Output of a DFT surrogate for known or invented materials (not simulated directly):

1. Zn8Co2Sn3Pd2 (space group Immm): ML-r²SCAN intraband plasma frequency 3.55 eV
2. Mg16In18Ga3Pd2 (space group P4mm): ML-r²SCAN intraband plasma frequency 6.01 eV
3. hexagonal Bi₄In₄Nb₃V₉ (space group P6̄, no. 174): ML-r²SCAN+rVV10 intraband plasma frequency 1.55 eV
4. tetragonal BiSn₈ (space group I4/mmm, no. 139): ML-r²SCAN intraband plasma frequency 9.00 eV